Estimated by a model fitted to DFT

{"formula": "Hf0.5Zr0.5O2 in hafnia's polar orthorhombic form, with Hf and Zr in alternate (001) planes", "case": "substitutional Ag on the Zr sublattice paired with an Y_Hf substitution", "xc": "surrogate HSE06", "Fermi-level-dependent binding energy at the conduction band's bottom [eV]": -0.3}
{"formula": "Cu2O", "sg": "Pn-3m", "case": "complex of S substituting for O and a F_i interstitial", "xc": "ML-HSE06", "binding energy evaluated at mid-gap [eV]": 0.16}
{"formula": "diamond cubic Si", "case": "nearest-neighbor pair of a N_i interstitial and aluminum replacing a silicon atom", "xc": "estimated HSE06", "binding energy of the neutral pair [eV]": 1.64}
{"formula": "wurtzite ZnO", "sg": "P63mc", "case": "Nb replacing a Zn atom beside Al at a Zn site", "xc": "surrogate HSE06", "neutral-state association energy [eV]": -0.5}
{"formula": "m-HfO2", "case": "N_O substitutional defect directly beside one Cu atom in place of a host Hf atom", "xc": "ML-HSE06", "neutral-state association energy [eV]": 3.43}
{"formula": "anatase TiO2", "case": "Ti interstitial beside a Be interstitial", "xc": "surrogate HSE06", "pair binding energy at total charge +6 [eV]": -0.61}
{"formula": "cubic Y2O3", "sg": "Ia-3", "case": "nearest-neighbor pair of a H interstitial and P on the O site", "xc": "surrogate HSE06", "binding energy (positive if they attract) (Fermi level at the conduction band's bottom) [eV]": -0.03}
{"formula": "α-quartz SiO2", "case": "1NN complex of the Cu interstitial with Zn substituting for Si", "xc": "ML-estimated HSE06", "complex binding energy for total charge -1 [eV]": 2.93}
{"formula": "MgO", "sg": "Fm-3m", "case": "Ca on Mg's site next to Na on Mg's site", "xc": "ML-HSE06", "binding energy evaluated at the conduction band's bottom [eV]": -0.03}
{"formula": "wurtzite AlN", "case": "one Sn atom in place of a host Al atom directly beside substitutional P on the Al site", "xc": "estimated HSE06", "binding energy with the Fermi level at mid-gap [eV]": -1.01}
{"formula": "hexagonal GaN", "case": "Nb on the Ga site next to a Ga vacancy", "xc": "surrogate HSE06", "binding energy (attraction positive) for Nb_Ga(+1) + v_Ga(-2) → Nb_Ga–v_Ga(-1) [eV]": 3.14}
{"formula": "monoclinic ZrO2", "sg": "P21/c", "case": "Si atom occupying a Zr site paired with Zn at a Zr site", "xc": "ML-estimated HSE06", "charge-conserving binding energy for Si_Zr(+1) + Zn_Zr(+1) → Si_Zr–Zn_Zr(+2) [eV]": 0.65}
{"formula": "InGaZnO4", "sg": "P2/m", "case": "nearest-neighbor pair of a Co_i interstitial and Mg in place of one Zn atom, an ordered alloy", "xc": "ML-estimated HSE06", "binding energy of the neutral pair [eV]": 0}
{"formula": "In0.5Ga0.5As, with In and Ga in alternate (001) planes (the real alloy is mostly random)", "case": "nearest-neighbor pair of an extra, interstitial manganese atom and niobium on the gallium site", "xc": "ML-predicted HSE06", "energy lowering upon pairing, Nb_Ga(0) + Mn_i(0) → Nb_Ga–Mn_i(0) [eV]": 0.49}
{"formula": "β-Ga2O3", "sg": "C2/m", "case": "Fe occupying one Ga site and substitutional La on the Ga site side by side", "xc": "ML-estimated HSE06", "binding energy (Fermi level at the conduction band's bottom) [eV]": 0.16}
{"formula": "3C-SiC", "sg": "F-43m", "case": "Mn atom occupying a Si site paired with a H interstitial", "xc": "ML-HSE06", "binding energy of the 0 complex [eV]": 1.72}
{"formula": "zinc-blende SiGe", "sg": "F-43m", "case": "F in place of one Si atom beside an As_Si substitution, an ordered alloy", "xc": "ML-HSE06", "energy released by the reaction As_Si(+1) + F_Si(+1) → As_Si–F_Si(+2) [eV]": 0.19}
{"formula": "zinc-blende InP", "case": "Cl_P-K_In pair", "xc": "ML-predicted HSE06", "equilibrium binding energy at the conduction band's bottom [eV]": 1.58}
{"formula": "diamond-cubic Ge", "sg": "Fd-3m", "case": "Sb replacing a Ge atom paired with a Na atom at an interstitial site", "xc": "ML-estimated HSE06", "binding energy (positive if they attract) (Sb_Ge(+1) + Na_i(+1) → Sb_Ge–Na_i(+2)) [eV]": -0.29}
{"formula": "cubic CdTe", "case": "B occupying one Cd site paired with C occupying one Te site at nearest-neighbour distance", "xc": "ML-estimated HSE06", "binding energy associated with B_Cd(+1) + C_Te(-2) → B_Cd–C_Te(-1) [eV]": 0.53}
{"formula": "rutile SnO2", "sg": "P42/mnm", "case": "In on Sn's site next to interstitial Be", "xc": "ML-HSE06", "binding energy (Fermi level at the valence band's top) [eV]": 0.42}
{"formula": "rutile GeO2", "sg": "P42/mnm", "case": "Ag_Ge-Mo_Ge pair", "xc": "surrogate HSE06", "complex binding energy with E_F at the valence band's top [eV]": 0.19}
{"formula": "β-Si3N4", "sg": "P63/m", "case": "Ge on Si's site next to In on Si's site", "xc": "ML-estimated HSE06", "pair binding energy at total charge 0 [eV]": -0.02}
{"formula": "antiferrodistortive SrTiO3", "case": "complex of In on the Ti sublattice and Sc occupying one Sr site at nearest-neighbour separation", "xc": "surrogate HSE06", "binding energy, neutral complex from neutral partners [eV]": 3.06}